CdCaO2 (Pna21) | ML-DFT (r2SCAN) | mean electron mass 0.37 m_e
C40H28N2FeO6 (P-1) | ML-r2SCAN+rVV10 | mean electron mass 8.0 m_e
monoclinic Ba2F8PdRb (P2/m, monoclinic) | ML-DFT (r2SCAN) | mean electron mass 12.9 m_e
rhombohedral As4NiO12Zn (R-3, rhombohedral) | ML-r2SCAN+U | mean electron mass 0.34 m_e
monoclinic C3H10HgI3N (P21/c, monoclinic) | ML-r2SCAN+rVV10 | mean electron mass 0.72 m_e
La2Y2MnAuSe4S2 (P-1) | ML-r2SCAN+rVV10 | mean electron mass 1.00 m_e
KSc2AgSe4 (Cmcm) | ML-r2SCAN+rVV10 | mean electron mass 0.93 m_e
rhombohedral O6Sc3W (R3, rhombohedral) | ML-r2SCAN+U | mean electron mass 3.3 m_e
HgZn6O7 (P21) | ML-r2SCAN+rVV10 | mean electron mass 0.182 m_e
monoclinic NaO6ReSr2 (P21/c, monoclinic) | ML-DFT (r2SCAN) | mean electron mass 1.55 m_e
tetragonal GdO8P2Tl (I-4m2, tetragonal) | ML-DFT (r2SCAN) | mean electron mass 0.57 m_e
monoclinic Gd2GeIn2O15Si4 (P21/c, monoclinic) | ML-DFT (r2SCAN) | mean electron mass 2.02 m_e
monoclinic C10H10Cl2CuN2 (P21/c, monoclinic) | ML-r2SCAN+rVV10 | mean electron mass 19.7 m_e
monoclinic C15H12BrClN2O3 (Cc, monoclinic) | ML-r2SCAN+rVV10 | mean electron mass 8.3 m_e
NiWF6 (Cmmm) | ML-r2SCAN+U | mean electron mass 16.6 m_e
CsInVCl6 (P312) | ML-r2SCAN+rVV10 | mean electron mass 1.15 m_e
Cr8SiNi4Ge3O24 (R3) | ML-DFT (r2SCAN) | mean electron mass 6.0 m_e
triclinic AsO5V (P-1, triclinic) | ML-r2SCAN+rVV10 | mean electron mass 3.8 m_e
monoclinic C6H2Br2ClF (P21/c, monoclinic) | ML-r2SCAN+rVV10 | mean electron mass 3.9 m_e
C8H10Li4O13 (C2221) | ML-r2SCAN+rVV10 | mean electron mass 5.9 m_e
monoclinic HfLi2O12Ra6Te (C2/c, monoclinic) | ML-DFT (r2SCAN) | mean electron mass 0.56 m_e
rhombohedral Ag4Br6Mn (R-3c, rhombohedral) | ML-r2SCAN+U+rVV10 | mean electron mass 0.28 m_e
monoclinic Bi10Cl2H10N2O2 (P21, monoclinic) | ML-r2SCAN+rVV10 | mean electron mass 0.35 m_e
monoclinic Ga2HfO5 (Cc, monoclinic) | ML-DFT (r2SCAN) | mean electron mass 0.36 m_e